Formula  Symmetry  Case  Theory  Result
monoclinic LaSb₇O₁₉  Pc, monoclinic  temperature: 300  ML-r2SCAN meta-GGA  mean lattice thermal conductivity with one isotope of each element at 300 K by the Boltzmann equation in r2SCAN 6.3 W/(m K)
Ba6Si2SnCl18  P21  at 300 K  ML-r2SCAN meta-GGA  isotopically pure lattice thermal conductivity 0.35 W/(m K)
orthorhombic AlZn₄In₃Se₄N₄  Imm2, orthorhombic  temperature: 300  ML-r2SCAN+rVV10  mean lattice thermal conductivity with one isotope of each element at 300 K by the Boltzmann equation in r2SCAN 13.5 W/(m K)
Cu3ScO6  P-3m1  -  ML-r2SCAN meta-GGA  mean lattice thermal conductivity with one isotope of each element at 300 K by the Boltzmann equation in r2SCAN 11.1 W/(m K)
Ti4Al6Ge3O23  P-3  at 300 K  ML-r2SCAN meta-GGA  isotopically pure lattice thermal conductivity 12.7 W/(m K)
tetragonal ZnCa₃O₄  I4̄2m, tetragonal  -  ML-r2SCAN meta-GGA  mean lattice thermal conductivity with one isotope of each element at 300 K by the Boltzmann equation in r2SCAN 13.4 W/(m K)
monoclinic LiTa₃O₈  Cm, monoclinic  T = 300 K  ML-r2SCAN meta-GGA  isotopically pure lattice thermal conductivity 3.7 W/(m K)
monoclinic CuIn₅S₈  C2, monoclinic  temperature: 300  ML-r2SCAN+rVV10  mean lattice thermal conductivity with one isotope of each element at 300 K by the Boltzmann equation in r2SCAN 4.5 W/(m K)
monoclinic BaGa₂Ge₂O₈  P2₁/c, monoclinic  -  ML-r2SCAN meta-GGA  mean lattice thermal conductivity with one isotope of each element at 300 K by the Boltzmann equation in r2SCAN 2.46 W/(m K)
tetragonal Sr₂AgSb  P4̄m2, tetragonal  T = 300 K  ML-r2SCAN+rVV10  isotopically pure lattice thermal conductivity 1.11 W/(m K)
Cu2O3  R-3c  at 300 K  ML-r2SCAN meta-GGA  isotopically pure lattice thermal conductivity 28.4 W/(m K)
tetragonal TlNdTe₄  P4/nbm, tetragonal  -  ML-r2SCAN meta-GGA  mean lattice thermal conductivity with one isotope of each element at 300 K by the Boltzmann equation in r2SCAN 0.61 W/(m K)
monoclinic Ag₂ZnSnSe₃S  Cm, monoclinic  T = 300 K  ML-r2SCAN+rVV10  isotopically pure lattice thermal conductivity 0.69 W/(m K)
cubic NaInRh₄O₈  F4̄3m, cubic  T = 300 K  ML-r2SCAN meta-GGA  isotopically pure lattice thermal conductivity 24.7 W/(m K)
tetragonal niobium oxytrifluoride (NbOF₃)  P4̄2₁m, tetragonal  T = 300 K  ML-r2SCAN+rVV10  isotopically pure lattice thermal conductivity 2.77 W/(m K)
RbNaSO4  P31c  -  ML-r2SCAN meta-GGA  mean lattice thermal conductivity with one isotope of each element at 300 K by the Boltzmann equation in r2SCAN 0.83 W/(m K)
tetragonal NaPb₂LaS₄  I4/mmm, tetragonal  -  ML-r2SCAN+rVV10  mean lattice thermal conductivity with one isotope of each element at 300 K by the Boltzmann equation in r2SCAN 1.96 W/(m K)
BaHg2Si2O7  C2/c  at 300 K  ML-r2SCAN meta-GGA  isotopically pure lattice thermal conductivity 1.52 W/(m K)
monoclinic Zr₃CO₄  P2₁/m, monoclinic  T = 300 K  ML-r2SCAN meta-GGA  isotopically pure lattice thermal conductivity 9.3 W/(m K)
LaAuSn  F-43m  temperature: 300  ML-r2SCAN meta-GGA  mean lattice thermal conductivity with one isotope of each element at 300 K by the Boltzmann equation in r2SCAN 2.33 W/(m K)
ThHTeI  R3m  at 300 K  ML-r2SCAN+rVV10  isotopically pure lattice thermal conductivity 7.3 W/(m K)
tetragonal Sn₇Te₁₄PbSe₂  I4̄, tetragonal  -  ML-r2SCAN+rVV10  mean lattice thermal conductivity with one isotope of each element at 300 K by the Boltzmann equation in r2SCAN 0.47 W/(m K)
rhombohedral LiVGe₃WN₈  R3m, rhombohedral  temperature: 300  ML-r2SCAN meta-GGA  mean lattice thermal conductivity with one isotope of each element at 300 K by the Boltzmann equation in r2SCAN 37 W/(m K)
trigonal Ta₉Os₈AuSn₃Sb₆  P31m, trigonal  temperature: 300  ML-r2SCAN meta-GGA  mean lattice thermal conductivity with one isotope of each element at 300 K by the Boltzmann equation in r2SCAN 15.0 W/(m K)
monoclinic In₃SbTe₃  Cm, monoclinic  -  ML-r2SCAN+rVV10  mean lattice thermal conductivity with one isotope of each element at 300 K by the Boltzmann equation in r2SCAN 2.04 W/(m K)
GaO  Amm2  -  ML-r2SCAN meta-GGA  mean lattice thermal conductivity with one isotope of each element at 300 K by the Boltzmann equation in r2SCAN 27.7 W/(m K)
double perovskite Sr₂GdRuO₆  -  T = 300 K  ML-r2SCAN meta-GGA  isotopically pure lattice thermal conductivity 2.99 W/(m K)
orthorhombic EuGa₂Se₄  Cccm, orthorhombic  T = 300 K  ML-r2SCAN+rVV10  isotopically pure lattice thermal conductivity 2.58 W/(m K)
orthorhombic K₂NaScAs₂  Ibam, orthorhombic  T = 300 K  ML-r2SCAN meta-GGA  isotopically pure lattice thermal conductivity 1.88 W/(m K)
monoclinic WSb₂O₆  P2₁, monoclinic  -  ML-r2SCAN meta-GGA  mean lattice thermal conductivity with one isotope of each element at 300 K by the Boltzmann equation in r2SCAN 2.04 W/(m K)
monoclinic Rb₂LiVO₄  P2₁/c, monoclinic  temperature: 300  ML-r2SCAN meta-GGA  mean lattice thermal conductivity with one isotope of each element at 300 K by the Boltzmann equation in r2SCAN 0.67 W/(m K)
triclinic RbReMoO₇  P1̄, triclinic  T = 300 K  ML-r2SCAN meta-GGA  isotopically pure lattice thermal conductivity 0.68 W/(m K)